# Surrogate-model predictions

crystal & symmetry & case & method & heat of solution with respect to the pure elemental solute [eV] \\
\hline
cubic Ta & Im-3m & dilute Pd solute & ML-r2SCAN & -0.74 \\
Au & Fm-3m & dilute V solute & ML-r2SCAN & -0.27 \\
hexagonal Ag & P63/mmc & dilute Si solute & ML-r2SCAN & 0.79 \\
cubic Rh & Im-3m & dilute Sb solute & ML-r2SCAN & -0.55 \\
cubic Cr & Im-3m & dilute Y solute & ML-r2SCAN & 3.23 \\
fcc Pt & - & dilute Ga solute & ML-r2SCAN & -1.84 \\
body-centered cubic Mo & - & dilute Sb solute & ML-r2SCAN & 0.73 \\
P & R-3m & dilute Ru solute & ML-r²SCAN+rVV10 & 0.44 \\
Hf & P63/mmc & dilute Bi solute & ML-r2SCAN & -0.21 \\
body-centered cubic W & - & dilute Cr solute & ML-r2SCAN & 0.36 \\
β-Ca & - & dilute Ag solute & ML-r2SCAN & 0.12 \\